Compound, Symmetry, Case, Method, Remark, Result
TiPdP, P-62m, (10-11) surface plane, ML-r2SCAN, -, surface energy σ 1.58 J m⁻²
Sr3Sc7AlSb8P14, Ima2, -, ML-r2SCAN+rVV10, without LO-TO splitting, highest-frequency Γ mode without LO–TO splitting 415 cm⁻¹
amorphous Ta94Ti6 oxide, -, -, ML-r2SCAN with HSE06's shift, a learned potential made the glass; this method failed a lab check, estimated optical band gap (Tauc) 4.58 eV
Cu2As on β-Ga2O3(001), -, -, ML-r2SCAN with HSE06 band edges, this method failed a lab check, barrier height ΦBn 1.08 eV
melt-quenched amorphous (SnO2)0.62(ZnO)0.18(MgO)0.15(HfO2)0.05, -, -, ML-r2SCAN, a learned potential made the glass, static relative permittivity 14.5
NaLaCd2Te2S2, R-3m, -, ML-HSE06+D3, -, estimated bandgap energy 2.24 eV
crystalline W3Nb on amorphous ZrO2 with 7 O/nm² between them, -, -, ML-r2SCAN, a learned potential made the glass; this method failed a lab check, effective metal work function 4.14 eV
CsAgCaBr4, P21/m, -, ML-r2SCAN+rVV10, -, effective mass of holes 1.76 m_0
KPdRhGeAs, Imm2, (001) surface plane, ML-RPBE, -, E_ads(H) from RPBE 0.29 eV
Sr4La3MnBrO10, R3, at 300 K, ML-r2SCAN+U, -, monoisotopic lattice thermal conductivity 2.20 W/m·K
HgZn7Se4S4, P-42m, "Se–S antisite pair, charge: 0", ML-r2SCAN+rVV10, -, E_f (close antisite pair) -0.08 eV
TiCu2Al–indium phosphide (001) interface, -, -, ML-r2SCAN, -, interfacial energy γ 0.53 J m⁻²
Bi4Si2O7Se3, I41/amd, -, ML-HSE06, -, electronic dielectric constant 7.15
NbNi in contact with a-HfSiO4, -, -, ML-r2SCAN, a learned potential made the glass; this method failed a lab check, effective metal work function 4.20 eV
BiCu3O2(PoO3)2I, Pmmn, -, ML-r2SCAN+rVV10, -, average electron effective mass 1.71 m_0
InCuZrS3, P21/m, -, ML-HSE06, -, estimated bandgap energy 1.17 eV